crystal, space group, method, result
Sr₂PbRhO₆, "P2₁/c, monoclinic", ML-r2SCAN+U, effective mass (holes) 3.1 mₑ
ZnGaAsS, "I4₁/a, tetragonal", ML-r2SCAN, effective mass (holes) 0.5 mₑ
C₁₇H₁₂ClLaO₅, "R3̄, rhombohedral", ML-r2SCAN+rVV10, effective mass (holes) 10 mₑ
Fr2KInCl6, Fm-3m, ML-r2SCAN+rVV10, effective mass (holes) 3 mₑ
K₂CdThS₄, "P1̄, triclinic", ML-r2SCAN, effective mass (holes) 2.2 mₑ
AgNbMoO₆, "P3̄1c, trigonal", ML-r2SCAN, effective mass (holes) 1.1 mₑ
Li₄OAt₂, "I4/mmm, tetragonal", ML-r2SCAN+rVV10, effective mass (holes) 1.2 mₑ
KIr(PO₄)₂, "C2/m, monoclinic", ML-r2SCAN, effective mass (holes) 4 mₑ
Tl₉AtI₂Br₆, "P2₁/c, monoclinic", "ML-HSE06 with spin-orbit coupling where it matters, averaged at 300 K, over all directions", average hole effective mass (HSE06) 0.5 mₑ
Cs₂AlF₅, "Cm, monoclinic", ML-r2SCAN, effective mass (holes) 18 mₑ
Na₂CoV₂O₇, "P4̄2₁m, tetragonal", ML-r2SCAN+U, effective mass (holes) 16 mₑ
IrSnVBr₆, "Pbcn, orthorhombic", ML-r2SCAN+U+rVV10, effective mass (holes) 4 mₑ